Properties predicted by machine learning for materials that may not exist (not calculations).

ML-r2SCAN+U run on Al6 O15 Pb1 Sn2 (C2/c, #15) finished: hydrostatic bulk modulus = 181 GPa
ML-r2SCAN run on O2 P1 Sm1 Ti1 (Cmcm, #63) finished: vibrational free energy (100 K) = 54.1 meV/atom